Machine-learning estimates, not calculations

P4132 Ta3Al2C(100) grown on P63/m Nb3Te4(10-10) by surrogate r²SCAN+rVV10 → work of separation 2.21 J/m²
Immm Ti3B4(001) grown on Pm-3m TmMg(110) by surrogate r²SCAN+rVV10 → work of separation 2.58 J/m²
C2/m Ta2Te3(20-1) grown on P4/nmm ZrS(001) by surrogate r²SCAN+rVV10 → work of separation 0.42 J/m²
P-6m2 MoP(10-11) grown on Cmcm ScSi(111) by surrogate r²SCAN+rVV10 → work of separation 3.24 J/m²